Properties predicted by machine learning for materials that may not exist (not first-principles results).

[ML-r²SCAN] Sc₁₂Nb₈Te₅Au₁₀ [R3m]: ħω_p = 1.51 eV
[ML-r2SCAN+rVV10] Zr5S8 [C2/m]: ħω_p = 2.97 eV
[ML-r²SCAN] Nb₃Cd₂BRuPt₆ [C2]: ħω_p = 2.64 eV
[ML-r2SCAN+rVV10] Ra₅Sb₃As₅Ir₂ [P-4m2]: ħω_p = 2.74 eV
[ML-r²SCAN] Ce₂Si₇ [Cmmm]: ħω_p = 3.50 eV
[ML-r2SCAN, from the Fermi surface] Sc₉Nb₈Al₃Ag₄ [P-3]: ⟨ωp⟩ = 2.16 eV
[ML-r²SCAN] Mg₆In₇ [R-3m]: ħω_p = 6.52 eV
[ML-r²SCAN] Ba₅Mg [P4/mmm]: ħω_p = 1.94 eV
[ML-r²SCAN] Au₇Zn₂Al [C2/c]: ħω_p = 6.24 eV
[ML-r²SCAN] Sc2IrCuIn4 [Amm2]: ħω_p = 3.53 eV
[ML-r²SCAN] Na₂Co₂Pt₄Pb₅ [Cmc2₁]: ħω_p = 2.26 eV
[ML-r²SCAN] Sr₂Zn₂InGa [P3m1]: ħω_p = 3.35 eV
[ML-r2SCAN+rVV10] Sr₁₀Cu₂P₅Pt₃ [Amm2]: ħω_p = 1.66 eV
[ML-r²SCAN] Ca₄LaPd₁₅ [P4/mmm]: ħω_p = 3.71 eV
[ML-r²SCAN] ZrPd₄Pt₃ [Immm]: ħω_p = 4.00 eV
[ML-r²SCAN] YTcSi₃ [I4mm]: ħω_p = 3.94 eV
[ML-r²SCAN] CaMg₂Pd₂Ge₂ [R-3m]: ħω_p = 5.09 eV
[ML-r²SCAN] SrZnBaGe₂ [I-4m2]: ħω_p = 2.02 eV
[ML-r²SCAN] TiAgSb [F-43m]: ħω_p = 1.73 eV
[ML-r²SCAN] Ag₆ZnAlSe₈ [F-43m]: ħω_p = 2.53 eV
[ML-r²SCAN] V₁₉CoSi₃Ir₅ [Pmn2₁]: ħω_p = 2.13 eV
[ML-r²SCAN] YAu₃Zn₃ [R-3]: ħω_p = 3.94 eV
[ML-r²SCAN] LaYMg₂Ir₄ [R-3m]: ħω_p = 4.63 eV
[ML-r²SCAN] Ba₃NiO₅ [P4/nmm]: ħω_p = 1.66 eV